# A fitted model's guesses (not simulated directly)

MgSc3In3C3O4 (R-3m) by ML-r2SCAN + spin-orbit coupling -> hole-band spin splitting 0.00 meV
Cd7(HPO4)4(PO4)2 (P-1) by ML-r2SCAN + spin-orbit coupling -> hole-band spin splitting 0.00 meV
Ag3Ge2B3P6 (I-43m) by ML-r2SCAN + spin-orbit coupling -> hole-band spin splitting 0.12 meV
KAg2AlCl6 (R3) by ML-r2SCAN + spin-orbit coupling -> hole-band spin splitting 12.71 meV